Sr12ZrTi7O28 (space group Fmm2), (111) surface / ML-DFT-r2SCAN / ionization potential 4.71 eV
tetragonal In1 La5 Te8 (space group I-4), point defect V_{Te} / ML-DFT-HSE06 (remark: further charges may be stable) / transition level above valence band (0/-1) 1.04 eV